cubic AlO6Pb2Zr (space group Fm-3m) by ML-GW (G0W0 from r²SCAN) => predicted band gap 0.81 eV
Ga2SnTe (space group I-42d) by ML-HSE06 => predicted band gap 0.67 eV
orthorhombic AsCdPSn (space group I212121) by ML-HSE06 => predicted band gap 0.72 eV
monoclinic Mg4S2ScTe14Y7 (space group C2/m) by ML-HSE06 => predicted band gap 1.30 eV